According to ML-r²SCAN, Mg2Al2O5 (space group Ima2, no. 46) has a predicted derivative of the band gap with respect to ln V of -6.92 eV.
At the ML-r²SCAN level, Sn(SeO3)2 (space group P21/c, no. 14) shows a predicted derivative of the band gap with respect to ln V of -2.85 eV.